Q: What does ML-r2SCAN+rVV10 and r2SCAN give for TiO(CO3) in Pnma, No. 62?
A: The sum of IR intensities is 11139 km/mol.

Q: What does ML-r2SCAN+rVV10 and r2SCAN give for ZnP2O4 in P21/c, No. 14?
A: The sum of IR intensities is 4699 km/mol.

Task: estimate the ML-r2SCAN+U and HSE06 result for Ba2W6O13 in P6422, No. 181.
Answer: sum of IR intensities 17126 km/mol

Q: What does ML-DFT (r2SCAN) give for Y6TcO12 in R-3, No. 148?
A: The sum of IR intensities is 22824 km/mol.